Q: What does ML-r2SCAN with HSE06's shift give for amorphous Sb70Al22Ti8 oxide (remark: a learned potential made the glass; this method failed a lab check)?
A: The estimated optical band gap Eg from the Tauc plot is 3.27 eV.

Task: estimate the ML-r2SCAN with HSE06's shift result for amorphous Fe58Li22P20 oxide (remark: a learned potential made the glass; this method failed a lab check).
Answer: estimated optical band gap Eg from the Tauc plot 4.19 eV